Estimates from a network trained on simulations for known or invented materials (not first-principles results):

Within ML-r2SCAN with hybrid band edges, amorphous TaYO4 on SiGe3 (remark: a learned potential made the glass; this method failed a lab check) is found to have an electron barrier of 1.89 eV.